Estimated by a model fitted to DFT

formula	functional	remark	work of separation [J/m²]
Fm-3m Cu(110) on Immm Sr2PdO3(001)	surrogate r2SCAN+rVV10	this method failed a lab check: work of separation	1.38
trigonal Ta2C(0001) on top of cubic CoSi(111)	surrogate r2SCAN+rVV10	-	5.32
Pna21 CdP2(110) on F-43m ZnS(100)	surrogate r2SCAN+rVV10	-	1.33
P42/mnm MnF2(100) on P42/mnm ZnF2(100)	surrogate r2SCAN+rVV10	-	1.5
monoclinic Hf2Te(001) on top of trigonal Te(10-10)	surrogate r2SCAN+rVV10	this method failed a lab check: work of separation	1.03
cubic RbCaF3(110) on top of chalcopyrite AgAlTe2(110)	surrogate r2SCAN+rVV10	-	0.87
orthorhombic Cr3C2(001) on top of L-Mg2NF(101)	surrogate r2SCAN+rVV10	this method failed a lab check: work of separation	1.83
Cd(0001) bonded to baddeleyite-structured HfO2(111)	surrogate r2SCAN+rVV10	this method failed a lab check: a work of adhesion's change between two substrates	0.48
Pnma SrCaGe(100) on P-31m Li2ZrF6(10-10)	surrogate r2SCAN+rVV10	-	0.53
tetragonal CoGa3(111) on top of B2 YAg(111)	surrogate r2SCAN+rVV10	-	2.87
cubic YH2(111) on top of B2 YAg(111)	surrogate r2SCAN+rVV10	-	1.47
I-42d CuInS2(110) on F-43m BeTe(110)	surrogate r2SCAN+rVV10	-	1.3